At the ML-r2SCAN level, YHg2AgO4 (P-1, No. 2) shows a formation energy of -1.42 eV/atom.
At the ML-r2SCAN+U level, the (001) surface of Ni5O5·H2O (P-1, No. 2) shows an ionization potential of 3.67 eV.